hexagonal strontium aluminum nitride (Sr3AlN3) in P63/m, hexagonal; ML-r2SCAN; hole effective mass in the ab plane: 4 m₀